{"formula": "CoNi3Pd3W2", "sg": "Pmm2", "xc": "ML-DFT-r2SCAN", "bulk modulus [GPa]": 242}
{"formula": "PtRu2K2Sb3", "sg": "Cmcm", "case": "(010) surface plane", "xc": "ML-DFT-r2SCAN", "work function Φ [eV]": 1.75}
{"formula": "NbAu2 contact to GaSb(001)", "xc": "ML-r2SCAN with HSE06 band edges", "remark": "this method failed a lab check", "Φ_Bn [eV]": 0.41}
{"formula": "Ti21Co2NiPd8", "sg": "I4/mmm", "xc": "ML-DFT-r2SCAN", "formation enthalpy [eV/atom]": -0.41}
{"formula": "amorphous Si24.6Ca10.6B5.1Al2.1O31.1N26.5", "xc": "ML-r2SCAN+rVV10", "remark": "a learned potential made the glass", "energy of formation [eV/atom]": -2.16}
{"formula": "Bi0.5Y0.5LuO3/SrHf0.5Zr0.5O3 on Ba0.5Sr0.5ZrO3(001)", "xc": "an ML model of a dielectric-dependent hybrid with spin–orbit coupling", "remark": "this method failed a lab check", "barrier height for electrons going from Y0.5Bi0.5LuO3 to SrZr0.5Hf0.5O3 [eV]": 0.64}
{"formula": "PdInAl4", "sg": "Fm-3m", "case": "(110) surface plane", "xc": "ML-DFT-r2SCAN", "work function Φ [eV]": 4.24}
{"formula": "bcc W(110)/trigonal CaMg2N2(10-11)", "xc": "ML-r2SCAN+rVV10 with HSE06 band edges", "remark": "this method failed a lab check", "Φ_Bn [eV]": 1.82}